Machine-learning estimates, not calculations

tetragonal zirconium(IV) oxide, V<sub>O</sub>-mediated N<sub>O</sub> diffusion, q = +1 / ML-r²SCAN / migration barrier 1.16 eV
h-BN (space group P63/mmc), F on N's site next to Zn on B's site / estimated HSE06 / binding energy E<sub>b</sub> (energy released on pairing) for (F<sub>N</sub>–Zn<sub>B</sub>)<sup>+1</sup> from F<sub>N</sub><sup>+2</sup> + Zn<sub>B</sub><sup>-1</sup> 4.25 eV
hafnium zirconate (space group Pc), Zn<sub>Hf</sub>-La<sub>Zr</sub>, an ordered alloy / ML-estimated HSE06 / binding energy E<sub>b</sub> (energy released on pairing) for n-type limit, E<sub>F</sub> = E<sub>c</sub> -0.15 eV
wurtzite beryllium monoxide, interstitial vanadium paired with interstitial nickel / ML-predicted HSE06 (remark: shallow levels aren't counted) / transition level ε(−1/−2) measured from the VBM 8.9 eV
2H-tungsten(IV) selenide (space group P6<sub>3</sub>/mmc), Te<sub>Se</sub>-Mo<sub>W</sub> / surrogate HSE06 / binding energy E<sub>b</sub> (energy released on pairing) for (Mo<sub>W</sub>–Te<sub>Se</sub>)<sup>0</sup> from Mo<sub>W</sub><sup>0</sup> + Te<sub>Se</sub><sup>0</sup> -0.1 eV
quartz (silicon(IV) oxide) (space group P3<sub>2</sub>21), Sn<sub>Si</sub>-Fe<sub>Si</sub> / ML-HSE06 (remark: shallow levels aren't counted) / transition level ε(0/−1) measured down from the CBM 5.41 eV
zincblende gallium monophosphide (space group F-43m), N<sub>i</sub>-Mn<sub>i</sub> / ML-estimated HSE06 (remark: shallow levels aren't counted) / transition level ε(+2/+1) measured from the VBM 0.16 eV
zircon-type ZrSiO<sub>4</sub>, F<sub>i</sub>-F<sub>O</sub> / estimated HSE06 (remark: shallow levels aren't counted) / transition level ε(0/−2) measured from the VBM 5.97 eV